Surrogate-model predictions

Crystal	Symmetry	System	Method	Remark	Trap depth Ec − Et (-/2-) [eV]
3C-SiC	F-43m	Be on Si's site next to Ge on Si's site	ML-estimated hybrid DFT (HSE06)	shallow levels aren't counted	0.94